Estimated by a model fitted to DFT

Task: estimate the estimated r2SCAN+rVV10 result for TbTe(100) (Fm3̄m) grown on PdCoO₂(0001) (R3̄m).
Answer: work of separation per unit area 3.81 J/m²

Task: estimate the estimated r2SCAN+rVV10 result for La₂O₃(110) (Ia3̄) grown on PbS(110) (Fm3̄m).
Answer: work of separation per unit area 0.94 J/m²

Task: estimate the estimated r2SCAN+rVV10 result for LaZn(100) (Pm3̄m) grown on WP₂(021) (Cmc2₁).
Answer: work of separation per unit area 3.19 J/m²

Task: estimate the estimated r2SCAN+rVV10 result for LaSe(100) (Fm3̄m) grown on ZrO₂(110) (Fm3̄m) (remark: this method failed a lab check: work of separation).
Answer: work of separation per unit area 1.24 J/m²

Q: What does estimated r2SCAN+rVV10 give for YCu₅(101̄0) (P6/mmm) grown on NiSi₃P₄(101) (I4̄2m) (remark: this method failed a lab check: work of separation)?
A: The work of separation per unit area is 2.92 J/m².

Task: estimate the estimated r2SCAN+rVV10 result for MoO₂(101̄) (P2₁/c) grown on Pd(110) (Fm3̄m).
Answer: work of separation per unit area 1.76 J/m²

Task: estimate the estimated r2SCAN+rVV10 result for the scheelite-structured PbWO₄(001)/Ni(001) interface (remark: this method failed a lab check: a work of adhesion's change between two substrates).
Answer: interface separation energy 1.34 J/m²

Task: estimate the estimated r2SCAN+rVV10 result for FeNi(101) (P4/mmm) grown on HfSi₂(010) (Cmcm).
Answer: work of separation per unit area 4.19 J/m²

Q: What does estimated r2SCAN+rVV10 give for YN(100) (Fm3̄m) grown on CaZn₂P₂(0001) (P3̄m1)?
A: The work of separation per unit area is 1.38 J/m².

Q: What does estimated r2SCAN+rVV10 give for I4/mcm Ir3Si(110) on I4/mmm In(001)?
A: The work of separation per unit area is 3.6 J/m².

Task: estimate the estimated r2SCAN+rVV10 result for Fm-3m Ag(100) on P4/nmm TmOI(001) (remark: this method failed a lab check: work of separation).
Answer: work of separation per unit area 0.56 J/m²

Q: What does estimated r2SCAN+rVV10 give for Dy₂O₂Te(101) (I4/mmm) grown on GeO₂(110) (P4₂/mnm)?
A: The work of separation per unit area is 1.27 J/m².